# Estimates from a network trained on simulations (not calculations)

ML-r²SCAN gives scandium silver phosphide (Sc₃AgP) (Imma) a plasma frequency of 2.00 eV. ML-r²SCAN+rVV10 gives the (112̄0) face of TbLu₄I₁₀Cl₃ (R3̄m) (remark: 4f levels left out) an ionization energy of 4.56 eV. ML-r²SCAN gives amorphous Si43La37Ta20 oxynitride with 26% N (remark: a learned potential made the glass) a predicted gap with tail states of 3.07 eV. ML-r²SCAN+rVV10 predicts that amorphous Nb68Si26Bi6 oxide (remark: a learned potential made the glass) has a density of 3.88 g/cm³. ML-r²SCAN predicts that calcium palladium arsenide (Ca₂Pd₂As) (Immm) has a plasma frequency of 3.75 eV. ML-r²SCAN gives Cs₁₂ThAlAs₁₄I₂O₇ (Pmm2) an electronic permittivity by r2SCAN of 3.74. ML-r²SCAN+rVV10 gives glassy Zn₀.₆₉Al₀.₂₃Sn₀.₀₈Ox (remark: a learned potential made the glass) a formation energy of -2.00 eV/atom. ML-r²SCAN+rVV10 gives the La-In-Sn compound La₂InSn (R3m) a plasma frequency of 2.12 eV.